Predictions of a model fitted to DFT for known or invented materials

## Cr-doped Pd at 800 K
ML-r2SCAN meta-GGA results
free energy of segregation to grain boundaries: -0.05 eV

## MgYAuTe₃ in No. 11
ML-HSE06 hybrid DFT results
estimated band gap: 0.60 eV

## amorphous Ta43La37Nb20 oxide
ML-r²SCAN with HSE06's shift results
remark: a learned potential made the glass; this method failed a lab check
estimated Tauc gap: 4.70 eV

## trilithium vanadate in No. 121
ML-r2SCAN meta-GGA results
mean lattice thermal conductivity with one isotope of each element at 300 K by the Boltzmann equation in r2SCAN: 16.3 W/(m K)